Surrogate-model predictions

V2GaC(10-10) grown on InN(11-20) / ML-estimated r2SCAN+rVV10 (remark: this method failed a lab check: work of separation) / ideal work of separation 1.7 J m-2
Hf(10-10) grown on PdHg(101) / ML-estimated r2SCAN+rVV10 / ideal work of separation 3.6 J m-2
Al(100) grown on ZrPtGe(100) / ML-estimated r2SCAN+rVV10 / ideal work of separation 3.2 J m-2
tetragonal MoO2(100) grown on K2O(110) / ML-estimated r2SCAN+rVV10 (remark: this method failed a lab check: work of separation) / ideal work of separation 1.1 J m-2